formula	symmetry	case	functional	remark	result
WSi2N4 monolayer/VSe2	-	-	ML-r2SCAN+rVV10 with HSE06 band edges	this method failed a lab check	barrier height Φ_Bn 2.17 eV
MgNb3Ru4	I4/mmm	(411) surface	ML-DFT (r2SCAN)	-	surface formation energy 2.49 J m⁻²